crystal, space group, case, functional, remark, result
Fr4Rb8Hg3Sb6 (francium rubidium mercury antimonide), R-3m, -, ML-r²SCAN+rVV10, -, me* 0.28 m_0
ScAlIn4O9 (scandium aluminum indium oxide), P63cm, -, ML-r2SCAN, -, static k value 12.3
AuGa3IrMg2Sc, C2/m, -, ML-PBEsol, -, modulus of rigidity (G) 43.5 GPa
Pm-3m ErMg(110) on I41/a NbO2(100), -, -, ML-r²SCAN+rVV10 with HSE06 band edges, this method failed a lab check; 4f levels left out, n-type SBH 0.38 eV
Nd3OsO7 (neodymium osmium oxide), Cmcm, -, ML-HSE06, 4f levels left out, estimated band gap 2.39 eV
elemental chromium (Cr), Im-3m, dilute P solute, ML-r2SCAN, -, ΔH_sol (elemental solute reference) -0.10 eV
Lu5Si3 on Ge(110), -, -, ML-r²SCAN with HSE06 band edges, this method failed a lab check, n-type SBH 0.47 eV
TaNi4Ge2 (tantalum nickel germanide), P42/mnm, -, ML-r2SCAN, -, bulk modulus 210 GPa
RaYb2F8, C2/m, -, ML-r2SCAN, -, E_f -3.92 eV/atom
Mg3P2 (110) covered by Nb5Te4 (100), -, -, ML-r²SCAN+rVV10 with HSE06 band edges, this method failed a lab check, n-type SBH 0.65 eV
film of Sc (0001) on Al2O3 (11−20) (corundum type), -, -, ML-r²SCAN+rVV10, this method failed a lab check, W_sep 2.51 J/m²
LiBeAs (lithium beryllium arsenide), P-6m2, -, ML-r²SCAN and r²SCAN+rVV10, -, electronic contribution to the dielectric constant 8.6
ZrSc2Cu2Se7 (zirconium scandium copper selenide), P21/m, -, ML-r2SCAN, -, estimated band gap 0.00 eV
SrNi7Al16O32 (strontium nickel aluminum oxide), C2, "(331) slab, from the bulk band edges", ML-r²SCAN+U, -, IP 5.89 eV
(110) K6(PO4)2·H2O surface, C2/c, from the bulk band edges, ML-HSE06, -, IP 5.92 eV
(110) F8Sb2V surface, C2/c, from the bulk band edges, ML-r²SCAN+U, -, IP 4.97 eV
Al7Cd3P3Se10S3, P2/c, temperature: 300, ML-r2SCAN, -, direction-averaged phonon thermal conductivity of the isotopically pure crystal at 300 K from the Boltzmann transport equation with r2SCAN 3.15 W/m·K
Ba3NiTa2O9, P-3m1, at 300 K, ML-r²SCAN+rVV10, -, lattice thermal conductivity without isotope scattering 6.6 W/m·K
Ca2NdNbO6, P21, -, ML-r2SCAN, 4f levels left out, estimated band gap 4.18 eV
NaAlSi2C6, C2, -, ML-r2SCAN, -, optical dielectric constant calculated with r2SCAN 6.43
amorphous Ga23Sb19Te25Se33, -, -, ML-r²SCAN+rVV10, a learned potential made the glass, material density 5.24 g/cc
Ba3Ge4S, I4/mcm, -, ML-r2SCAN, -, E_f -1.05 eV/atom
(210) intermetallic La2InGa2 surface, P4/mbm, -, ML-r2SCAN, -, E_vac − EF 3.43 eV
P63mc MoN(10-10) on C2/c Bi2Se3O10(110), -, -, ML-r²SCAN+rVV10 with HSE06 band edges, this method failed a lab check, n-type SBH 1.22 eV